# Approximate values from a learned model for real and hypothetical materials (not first-principles results)

According to ML-r²SCAN+rVV10, H2TeS3 (Cm) (remark: without LO-TO splitting) has a highest zone-center phonon of 2663 cm⁻¹.
At the ML-DFT-r2SCAN level, tin dissolved at low concentration in cubic Ba (Fd3̄m) shows a heat of solution from its element of -1.29 eV.
At the ML-DFT-r2SCAN level, tetragonal BaFeNi₄B₄Rh₇(001) (I4/mmm) shows an adsorption energy of H by r2SCAN of -0.50 eV.
According to ML-DFT-r2SCAN, MgY2CuO5 (Pnma) has a shear modulus of 72 GPa.
At the ML-r²SCAN+rVV10 level, glassy tantalum scandium oxide (Sc/(Ta+Sc) = 0.33) (remark: a learned potential made the glass) shows a formation energy of -3.26 eV/atom.
At the ML-HSE06 + SOC level, the In₀.₇₅Al₀.₂₅As/AlSb heterojunction, coherently strained to (001)-oriented InP (remark: this method failed a lab check) shows a hole barrier from the first layer into the second of -0.54 eV.
At the ML-DFT-r2SCAN level, K2Ta4O11 (P1) shows a bulk modulus of 158 GPa.
At the ML-r²SCAN+rVV10 with HSE06 band edges level, a Ba₄Ta₂O₉(0001)/hexagonal BN(0001) stack shows a valence offset (film less substrate) of 2.65 eV.